| compound | symmetry | system | functional | remark | result |
|---|---|---|---|---|---|
| AlGa$_{7}$P$_{8}$ | F-43m | - | ML-TASK | - | estimated band gap 2.31 eV |
| NbTe$_{6}$Rh$_{6}$I$_{3}$Br$_{8}$ | Cm | diffusion of interstitial iodine, ion charge: 1, path: the easiest | ML-HSE06 on a learned potential's paths | - | migration barrier 0.58 eV |
| ReSi on H-terminated diamond (110) | - | - | ML-r²SCAN | - | interface energy 1.17 J/m² |
| InYN$_{2}$ | P4/mmm | (110) surface, from the bulk band edges | ML-r²SCAN | - | ionization potential 3.81 eV |
| BiIn$_{2}$Mg | Cm | - | ML-r²SCAN+rVV10 | - | plasma frequency 5.73 eV |
| Bi$_{2}$La$_{5}$Ba$_{5}$P$_{4}$ | R3 | - | ML-r²SCAN+rVV10 | - | estimated band gap 0.00 eV |
| InAs/AlAs0.75Sb0.25 on InAs(001) | - | - | ML-HSE06 + spin-orbit coupling | this method failed a lab check | hole barrier from the first layer into the second 0.02 eV |
| TeWO$_{4}$ | C2 | - | ML-HSE06 | without LO-TO splitting | top optical phonon 934 cm⁻¹ |
| Bi$_{2}$GaBa | I4/mmm | (105) surface | ML-r²SCAN+rVV10 | - | surface energy 0.52 J/m² |
| TbNi4Pt | F-43m | (100) surface | ML-r²SCAN | - | work function 4.47 eV |
| InAlP (75% In)/CdS$_{0.25}$Se$_{0.6875}$Te$_{0.0625}$ heterojunction, (001) orientation, at the in-plane lattice constant of InP | - | - | ML-HSE06 + spin-orbit coupling | this method failed a lab check | hole barrier from the first layer into the second 0.18 eV |
| Ga2TeS2 | I41md | - | ML-rev-vdW-DF2 | - | estimated band gap 2.01 eV |
| PdTi$_{4}$B$_{6}$ | P-31c | - | ML-r²SCAN | - | bulk modulus 222 GPa |
| Zr$_{2}$Ag on GaN (0001) | - | - | ML-r²SCAN | - | interface energy -0.62 J/m² |
| Au$_{2}$Cu$_{2}$Zn | P4/m | - | ML-r²SCAN | - | resistivity at 300 K 5.7 μΩ cm |
| Sr$_{8}$Cr$_{7}$O$_{32}$Se | P1 | - | ML-r²SCAN | - | hole mass 17.8 m_e |